KTa0.25Nb0.75O3/YInO3 on SrHfO3(001) by an ML model of a dielectric-dependent hybrid + spin-orbit coupling (remark: this method failed a lab check) -> hole barrier from KTa0.25Nb0.75O3 into YInO3 0.23 eV
Al3Cd deposited on a-ZrO2 by ML-DFT-r2SCAN (remark: a learned potential made the glass) -> unrelaxed Wad 1.88 J m-2
Ta(110)/O-terminated PtCoO2(0001) (delafossite structure) interface by ML-r2SCAN+rVV10 (remark: this method failed a lab check) -> ideal work of separation (W_sep) 5.26 J m-2
amorphous Si67Al27Ti6 oxide by ML-r2SCAN+rVV10 (remark: a learned potential made the glass) -> Young's modulus 75 GPa
Ni2PbSi (Pbcm), neutral Pb vacancy, Pb-rich by ML-DFT-r2SCAN -> E_form 1.53 eV
ordered Cs0.5Li0.5ScTe2 (P-3m1, no. 164) by ML-DD-r2SCANH with spin-orbit coupling -> estimated band gap 1.49 eV
TlCaTiNbO6 (R3m) by ML-DFT-r2SCAN -> compression modulus 119 GPa
KLuS2 (P63/mmc, no. 194) by ML-r2SCAN and r2SCAN+rVV10 -> static dielectric constant κ 10.5
Pb(111)/ML GeS junction by ML-r2SCAN+rVV10 with HSE06 band edges (remark: this method failed a lab check) -> electron injection barrier 0.83 eV
Fm-3m Al(111) on P-3m1 La2O2Se(01-11) by ML-r2SCAN+rVV10 with HSE06 band edges (remark: this method failed a lab check) -> electron injection barrier 0.94 eV
Y7Hf8Nb2Fe22Ir7 (P1, no. 1) by ML-DFT-r2SCAN -> ħω_p 1.78 eV
SrCaGeSe3 (Immm) by ML-DFT-HSE06 -> ε_inf 8.1